The following values are all machine-learning estimates of the named functional's results, rather than calculations or measurements. Some random noise has been added.

The complex binding energy (neutral pair from neutral constituents, energy cost of separating the pair) that ML-HSE06 assigns to Zn(i)-Au(i) in diamond-cubic germanium is about 1.45 eV.
Note on interstitial palladium trapped by a cluster of three N substituted next to a vacancy in diamond-cubic Ge (Fd-3m): interstitial trapping energy (energy before capture minus energy after, neutral charge states throughout) with ML-HSE06 is about 1.73 eV.
Based on ML-HSE06, the interstitial-to-cluster binding energy for the defect in diamond cubic Si (Fd-3m) made by adding an extra sodium atom between lattice sites to a complex of one vacancy and one Zn on adjoining lattice sites (remark: all defects neutral) is estimated at 2.5 eV.
The predicted capture energy (drop in energy on adding one neutral interstitial to the neutral cluster) for a single palladium interstitial trapped by the dopant-decorated vacancy Te2V in Ge, using ML-HSE06, is 2.05 eV.
For a pair made of a copper interstitial defect and phosphorus at a substitutional site in silicon, ML-HSE06 gives the association energy (neutral defects, positive means attraction) as 0.2 eV.
The ML-HSE06 data give the binding energy (positive if they attract) (between neutral defects) for a substitutional cobalt atom paired with a substitutional tin atom in Si as 0.2 eV.
We report the ML-HSE06 pair binding energy (neutral defects, positive means attraction) for a complex of an O atom occupying a Ge lattice site and a Pd atom occupying a Ge lattice site (O_Ge–Pd_Ge) in zinc-blende SiGe (ordered alloy structure) as 1.0 eV.
The ML-HSE06 binding energy (energy released on pairing) for neutral pair from neutral constituents for a pair made of substitutional nickel on the germanium site and an interstitial aluminum atom in zinc-blende SiGe (F-43m, an ordered alloy) is about 2.7 eV.
For the binding energy Eb (positive means attraction) for neutral pair from neutral constituents for Nb on Ge's site next to Te on Ge's site in diamond-cubic Ge (Fd-3m), the ML-HSE06 value is 1.2 eV.
Result for Ag on Ge's site next to interstitial Hf in zinc-blende SiGe (F-43m, an ordered alloy), ML-HSE06 level, binding energy (positive if they attract) (between neutral defects): 2.1 eV.
Our ML-HSE06 estimate of the total neutral-cluster binding energy for a dopant-vacancy complex of composition SbSe3V in diamond-cubic Ge is 7.8 eV.
The ML-HSE06 data give the binding energy (positive if they attract) (between neutral defects) for Sb_Ge-Br_Si in zinc-blende Si0.5Ge0.5 (atomically ordered alloy) as 1.2 eV.
With exchange and correlation described by ML-HSE06, the binding energy (positive if they attract) (between neutral defects) for a nearest-neighbor Pd<sub>Ge</sub>–Co<sub>i</sub> pair in zincblende Si<sub>0.5</sub>Ge<sub>0.5</sub> (F-43m, an ordered alloy) is 1.40 eV.
